Surrogate-model predictions

Q: What does ML-predicted r2SCAN+rVV10 give for hexagonal Tc(10-10) on rhombohedral KSmS2(0001) (remark: this method failed a lab check: work of separation)?
A: The work of separation is 0.45 J/m².

Task: estimate the ML-predicted r2SCAN+rVV10 result for face-centered cubic Au(100) on fcc Cu(111).
Answer: work of separation 2.97 J/m²

Task: estimate the ML-predicted r2SCAN+rVV10 result for Fm-3m CoSi2(111) on Fd-3m Si(111) (remark: this method failed a lab check: work of separation).
Answer: work of separation 3.19 J/m²

Task: estimate the ML-predicted r2SCAN+rVV10 result for Fm-3m TbN(100) on Fm-3m AgBr(100).
Answer: work of separation 0.89 J/m²

Q: What does ML-predicted r2SCAN+rVV10 give for cubic V3Ge(111) on MgCu2-type ScNi2(100)?
A: The work of separation is 4.03 J/m².

Q: What does ML-predicted r2SCAN+rVV10 give for hexagonal TaSi2(10-10) on orthorhombic Ru2Si(001)?
A: The work of separation is 4.51 J/m².

Task: estimate the ML-predicted r2SCAN+rVV10 result for Fm-3m ZrB12(111) on Pm-3m PrCd(100).
Answer: work of separation 3.91 J/m²

Q: What does ML-predicted r2SCAN+rVV10 give for Cu(001) on top of tungsten carbide-type MoC(10−11) (remark: this method has passed no lab check, and failed one on pairs that react)?
A: The work of separation is 3.22 J/m².